Output of a DFT surrogate (not first-principles results).

GaAl2S6 (space group Cmce) | ML-r²SCAN | ionic permittivity: 3.15
CaNb3O8 (space group P2_1/c, #14) | ML-r²SCAN | ionic permittivity: 30.1